Machine-learning estimates for materials that may not exist (not calculations):

With ML-r2SCAN+rVV10, we obtain for ruthenium monosilicide (110) (caesium chloride structure) with a copper(111) overlayer (remark: this method failed a lab check) a work of separation of 3.32 J/m².
With ML-r2SCAN+rVV10, we obtain for Al-terminated vanadium aluminum carbide (0001) (211 MAX structure) with a titanium(0001) overlayer (remark: this method failed a lab check) a work of separation of 4.05 J/m².
With ML-r2SCAN+rVV10, we obtain for tantalum monoboride (101) (CrB structure) with a platinum(001) overlayer (remark: this method failed a lab check) a work of separation of 5.03 J/m².
With ML-r2SCAN+rVV10, we obtain for ceria(110) (fluorite structure) with a strontium(001) overlayer (remark: this method failed a lab check) a work of separation of 2.03 J/m².
Calculations on Fe(110) on Ni2B(101) (CuAl2 structure) with ML-r2SCAN+rVV10 (remark: this method failed a lab check) yield a work of separation of 4.68 J/m².
With ML-r2SCAN+rVV10, we obtain for Fe(110) on B-ended Ta2B(001) (CuAl2 structure) (remark: this method failed a lab check) a work of separation of 4.95 J/m².
Calculations on zirconium silicate (101) (zircon structure) with a thallium(0001) overlayer with ML-r2SCAN+rVV10 (remark: this method failed a lab check) yield a work of separation of 0.70 J/m².
With ML-r2SCAN+rVV10, we obtain for Ca-terminated calcium stannate (010) (orthorhombic perovskite structure) with a chromium(110) overlayer (remark: this method failed a lab check) a work of separation of 1.43 J/m².
Calculations on Al3Sc(111) on MoSi2(001) (molybdenum disilicide structure) with ML-r2SCAN+rVV10 (remark: this method failed a lab check) yield a work of separation of 2.72 J/m².
Calculations on tungsten disilicide (101) (molybdenum disilicide structure) with an antimony(0001) overlayer with ML-r2SCAN+rVV10 (remark: this method failed a lab check) yield a work of separation of 0.98 J/m².
With ML-r2SCAN+rVV10, we obtain for lithium oxide (111) (antifluorite structure) with a titanium aluminide (101) overlayer (remark: this method failed a lab check) a work of separation of 0.53 J/m².
With ML-r2SCAN+rVV10, we obtain for Pb(111) on MoO2(−101) (tugarinovite structure) (remark: this method failed a lab check) a work of separation of 0.51 J/m².
Calculations on dimolybdenum carbide (111) (ζ-Fe2N structure) with a scandium trialuminide (111) overlayer with ML-r2SCAN+rVV10 (remark: this method failed a lab check) yield a work of separation of 3.15 J/m².
Calculations on sodium oxide (111) (antifluorite structure) with a copper(001) overlayer with ML-r2SCAN+rVV10 (remark: this method failed a lab check) yield a work of separation of 0.54 J/m².
With ML-r2SCAN+rVV10, we obtain for lithium tantalate (10−10) (lithium niobate structure) with a nickel monoaluminide (110) overlayer (remark: this method failed a lab check) a work of separation of 1.04 J/m².
Calculations on CuPd(110) on BaF2(111) (fluorite structure) with ML-r2SCAN+rVV10 (remark: this method failed a lab check) yield a work of separation of 0.60 J/m².
With ML-r2SCAN+rVV10, we obtain for Pt3Sn(111) on B-ended Mo2B(001) (CuAl2 structure) (remark: this method failed a lab check) a work of separation of 3.49 J/m².
Calculations on calcium molybdate (112) (scheelite structure) with a chromium(110) overlayer with ML-r2SCAN+rVV10 (remark: this method failed a lab check) yield a work of separation of 1.65 J/m².
With ML-r2SCAN+rVV10, we obtain for magnesium aluminate (001) (spinel structure) with a lead(001) overlayer (remark: this method failed a lab check) a work of separation of 0.37 J/m².
Calculations on Co(0001) on SiO2(110) (rutile structure) with ML-r2SCAN+rVV10 (remark: this method failed a lab check) yield a work of separation of 1.17 J/m².
Calculations on Mo(110) on LaPO4(001) (monazite structure) with ML-r2SCAN+rVV10 (remark: this method failed a lab check) yield a work of separation of 1.14 J/m².
Calculations on aluminum fluoride (11−20) (rhombohedral trifluoride structure) with a calcium(001) overlayer with ML-r2SCAN+rVV10 (remark: this method failed a lab check) yield a work of separation of 1.09 J/m².
Calculations on diplatinum silicide (100) (ThH2 structure) with a bismuth(0001) overlayer with ML-r2SCAN+rVV10 (remark: this method failed a lab check) yield a work of separation of 1.27 J/m².
With ML-r2SCAN+rVV10, we obtain for nickel disilicide (110) (fluorite structure) with a scandium trialuminide (111) overlayer (remark: this method failed a lab check) a work of separation of 2.37 J/m².
With ML-r2SCAN+rVV10, we obtain for Sr(111) on LaScO3(010) (orthorhombic perovskite structure) (remark: this method failed a lab check) a work of separation of 1.86 J/m².
Calculations on lithium niobate (11−20) (lithium niobate structure) with a potassium(110) overlayer with ML-r2SCAN+rVV10 (remark: this method failed a lab check) yield a work of separation of 0.71 J/m².
Calculations on silica(0001) (quartz structure) with a titanium aluminide (101) overlayer with ML-r2SCAN+rVV10 (remark: this method failed a lab check) yield a work of separation of 0.23 J/m².
With ML-r2SCAN+rVV10, we obtain for N-terminated ditantalum nitride (−12−11) (ε-Fe2N structure) with a bismuth(0001) overlayer (remark: this method failed a lab check) a work of separation of 1.25 J/m².
Calculations on C-terminated molybdenum monocarbide (0001) (tungsten carbide structure) with an antimony(0001) overlayer with ML-r2SCAN+rVV10 (remark: this method failed a lab check) yield a work of separation of 1.80 J/m².
Calculations on titanium disilicide (010) (C54 structure) with a zinc(0001) overlayer with ML-r2SCAN+rVV10 (remark: this method failed a lab check) yield a work of separation of 1.84 J/m².
With ML-r2SCAN+rVV10, we obtain for niobium monoxide (110) (niobium monoxide structure) with a palladium(111) overlayer (remark: this method failed a lab check) a work of separation of 3.63 J/m².
With ML-r2SCAN+rVV10, we obtain for molybdenum monocarbide (10−10) (tungsten carbide structure) with a cobalt aluminide (110) overlayer (remark: this method failed a lab check) a work of separation of 4.47 J/m².